Machine-learning estimates, not calculations

Within surrogate HSE06, interstitial C next to interstitial Cu in 4H-SiC (P63mc) is found to have an association energy for neutral defects (positive = bound) of 2.09 eV.

Within ML-HSE06, Ti on Zr's site next to interstitial Na in monoclinic ZrO2 (P21/c) (remark: shallow levels aren't counted) is found to have an acceptor level (−1/0) above Ev of 4.84 eV.